Estimates, from a fitted model

# ML-estimated band gap [eV]; ML-estimated thermal conductivity κ [W/(cm K)]
CuO3Sn = 2.73 0.072
Yb2CdTe4 = 1.14 0.0110
Al1.02In1.96Ga1.02P2As2 = 1.77 0.054
CsFeO2 = 3.10 0.0313
F5Na2 = 3.49 0.0195
MnSeP = 1.34 0.081
Rb0.03YbNa0.97O2 = 4.48 0.0430
TiCo0.15Ni0.85O3 = 2.37 0.0390
GaCrO3 = 3.14 0.068
Si0.6Sn0.4S2 = 3.01 0.0244
P3ScZn3 = 0.78 0.0445
CsAl0.3W1.7O6 = 3.45 0.0153
Cl3FeO9 = 3.00 0.0247
Ca5Cl2O12Te4 (P2_1/c) = 4.11 0.0173
Ga2SiEu0.85Sr0.15Se6 = 2.36 0.0077
CsGa3K8P6 = 1.58 0.0110
In3SiAg3Se8 = 1.63 0.0051
GaP0.72Sb0.28 = 1.73 0.146
Ca2O2S3Sb2 = 2.20 0.0154
BrKP4S6 = 2.60 0.0132
Y0.4Sm0.6SeBO2 = 3.13 0.0281
Cd3Sb4Tl2 (C2/c) = 0.30 0.0109
KO8SbSe2 = 4.02 0.0216
Zn0.99In0.01O = 3.26 0.293
K1.92Cs0.08FeGe3Se8 = 1.85 0.0080
Mo0.95W0.05O3 = 2.84 0.0492
As4Ga2Sr3 = 1.14 0.0151
CaBeH4 = 4.34 0.065
Gd3O6Pr = 5.06 0.0215
CaMg1.67Zn0.33N2 (P-3m1) = 2.91 0.0453
GaSbSe3 = 1.62 0.0098
InCd4As2.79Br3.21 = 1.83 0.0090